- Cu2 S4 Sn1 Zn1 (space group P-42m, no. 111): ML-DFT-r2SCAN (remark: without LO-TO splitting) ω_max(Γ) 342 1/cm
- amorphous Ga13Se77S10: ML-r2SCAN+D3 (remark: a learned potential made the glass) ΔE_f -0.11 eV/atom
- FeZn13/zinc oxide (000-1) metal-semiconductor junction: ML-DFT-r2SCAN areal energy density of the interface 0.93 J/m^2
- Cs1 O12 P3 Sn2 (space group R-3c, no. 167): ML-DFT-r2SCAN low-frequency dielectric constant 7.6
- As2 In1 S4 (space group P-1, no. 2): ML-r2SCAN+rVV10 average lattice thermal conductivity κ_L at 300 K without isotope scattering (Boltzmann transport equation, r2SCAN) 1.32 W m⁻¹ K⁻¹
- Be1 Cl3 Tl1 (space group C2/m, no. 12): ML-r2SCAN+rVV10 valence-band hole effective mass 1.97 m0
- germanium/Al0.9375Ga0.0625As0.375P0.625 heterostructure grown on GaAs(001): ML-HSE06 + SOC (remark: this method failed a lab check) E_v(first layer) - E_v(second layer) 1.37 eV
- Bi3ScTe6 (space group P21/m), at 300 K: ML-r2SCAN+rVV10 phonon thermal conductivity of the isotopically pure crystal 0.61 W m⁻¹ K⁻¹
- Pd3B on AlN(0001): ML-DFT-r2SCAN areal energy density of the interface 1.88 J/m^2
- Be2 Ge1 Te4 (space group I-42m, no. 121), temperature: 300 K: ML-r2SCAN+rVV10 phonon thermal conductivity of the isotopically pure crystal 9.9 W m⁻¹ K⁻¹
- SrCl2·2H2O (space group C2/c, no. 15), interstitial H (H(i)) diffusion, ion charge: 2, path: the easiest: ML-r2SCAN on a learned potential's paths E_m 0.19 eV
- B1 potassium fluoride (100)/monoclinic zirconia (11-1) junction: ML-r2SCAN+rVV10 (remark: this method failed a lab check) work of interfacial separation 0.56 J/m^2
- F6 Pd1 Sn1 (space group R-3, no. 148), neutral Sn-site vacancy (VSn), Sn-rich regime: ML-r2SCAN+U formation energy E_f 12.36 eV
- RuAl(110) on Ta2O5(111) (B-type pentoxide structure): ML-r2SCAN+rVV10 (remark: this method failed a lab check) work of separation (WoS) 1.34 J/m^2
- Ag1 I1 O6 W2 (space group R3, no. 146): ML-r2SCAN+U electron effective mass 1.29 m0
- cubic SiC2N4 (100) contacted by cubic zirconium carbide (100): ML-r2SCAN+rVV10 with HSE06 band edges (remark: this method failed a lab check) Schottky barrier height for electrons 3.39 eV